trigonal CaCd2Sb2(0001) on top of rhombohedral SnSb2Te4(0001)
functional: ML-r²SCAN+rVV10 with HSE06 band edges
Ev(CaCd2Sb2) - Ev(SnSb2Te4): 0.67 eV